Properties predicted by machine learning.

an ML model of a dielectric-dependent hybrid+SOC predicts that the β-Ga1.5Al0.5O3–β-In0.25Al0.75GaO3 heterointerface, coherently strained to (001)-oriented β-Al1.5In0.25Ga0.25O3 (remark: this method failed a lab check) has an electron barrier from the first layer into the second of 0.01 eV.
ML-r2SCAN+rVV10 predicts that Ba2CaAs2 in P-3m1 has a hole mass of 0.51 m_e.